{"formula": "Ba₂Co₃Rh₉Sn₄Sr₆", "sg": "#166", "case": "tin vacancy hopping, path: the easiest", "xc": "ML-r2SCAN on a learned potential's paths", "migration barrier [eV]": 2.05}
{"formula": "Cu₂ZnSiS₄(010)/CrCl₃(0001) stack", "xc": "ML-r2SCAN+rVV10", "remark": "this method failed a lab check", "work of separation [J/m²]": 0.24}
{"formula": "AuFeTh", "sg": "#62", "case": "(101) facet", "xc": "ML-DFT (r2SCAN)", "work function [eV]": 3.30}
{"formula": "Cu₆O₈Ti", "sg": "#225", "case": "(110) facet", "xc": "ML-BEEF-vdW, on RPBE's structures", "adsorption energy of O by BEEF-vdW [eV]": 2.48}
{"formula": "a-(PbO)₀.₈₁₇(La₂O₃)₀.₁₈₃", "xc": "ML-r2SCAN+rVV10", "remark": "a learned potential made the glass", "density [g/cm³]": 7.45}
{"formula": "breathing pyrochlore Cr₄InLiS₈", "xc": "ML-r2SCAN+U+rVV10", "formation energy [eV per atom]": -1.06}
{"formula": "GaN–amorphous Sr₀.₇Pt₀.₃O₁.₃ interface", "xc": "ML-r2SCAN with hybrid band edges", "remark": "a learned potential made the glass; this method failed a lab check", "electron barrier [eV]": 1.15}
{"formula": "monolayer GaSe on HfSiS", "xc": "ML-r2SCAN+rVV10 with HSE06 band edges", "remark": "this method failed a lab check", "electron barrier [eV]": 1.40}
{"formula": "ZrS₂ monolayer contacted by RuAl(110)", "xc": "ML-r2SCAN+rVV10 with HSE06 band edges", "remark": "this method failed a lab check", "electron barrier [eV]": 0.57}
{"formula": "Al(111)/SiO₂(001) (α-cristobalite structure) interface", "xc": "ML-r2SCAN+rVV10", "remark": "this method failed a lab check", "work of separation [J/m²]": 1.60}
{"formula": "CrHf on amorphous SiO2", "xc": "ML-DFT (r2SCAN)", "remark": "a learned potential made the glass; this method failed a lab check", "effective work function [eV]": 3.68}
{"formula": "In₃Si₂", "sg": "#166", "case": "(101̄1) facet", "xc": "ML-DFT (r2SCAN)", "surface energy [J/m²]": 0.49}
{"formula": "interface of Si₀.₉₀₆₂₅Sn₀.₀₉₃₇₅ with Si₀.₆₈₇₅Sn₀.₃₁₂₅, coherently strained to (001)-oriented Si₀.₂₅Ge₀.₇₅", "xc": "ML-HSE06 + SOC", "remark": "this method failed a lab check", "electron barrier from the first layer into the second [eV]": 0.23}
{"formula": "Pm-3m KMgH3(110) on F-43m ZnS(110)", "xc": "ML-r2SCAN+rVV10 with HSE06 band edges", "valence offset (film less substrate) [eV]": -0.93}
{"formula": "As₁₂BaCs₅Mg₆Mn₆", "sg": "#47", "xc": "ML-DFT (r2SCAN)", "formation energy [eV per atom]": -0.76}
{"formula": "C₃Sc₂Ta₂", "sg": "#12", "xc": "ML-DFT (r2SCAN)", "plasma frequency [eV]": 3.36}
{"formula": "Ni₂ORbS₆W₃", "sg": "#194", "xc": "ML-r2SCAN+rVV10", "bulk modulus [GPa]": 57}
{"formula": "Cr3Zr on amorphous Al2O3", "xc": "ML-DFT (r2SCAN)", "remark": "a learned potential made the glass", "unrelaxed work of separation [J/m²]": 2.98}
{"formula": "V3Pt on AlGaN2(0001)", "xc": "ML-DFT (r2SCAN)", "interface energy [J/m²]": 1.01}
{"formula": "CdF₈Na₂Y", "sg": "#47", "xc": "ML-DFT (r2SCAN)", "formation energy [eV per atom]": -3.09}
{"formula": "Be₂N₃P", "sg": "#36", "case": "neutral nitrogen-site vacancy, N-rich", "xc": "ML-DFT (r2SCAN)", "formation energy [eV]": 4.83}
{"formula": "a-Ge₁₃Sb₄₆S₄₁ (at.%)", "xc": "ML-r2SCAN+D3", "remark": "a learned potential made the glass", "formation energy [eV/atom]": -0.11}
{"formula": "Li2SrCdAs2", "sg": "R3", "xc": "ML-r2SCAN+rVV10", "mean electron effective mass [electron masses]": 0.144}
{"formula": "N₉Zr₈", "sg": "#1", "case": "(1̄11) facet", "xc": "ML-DFT (r2SCAN)", "surface energy [J/m²]": 1.52}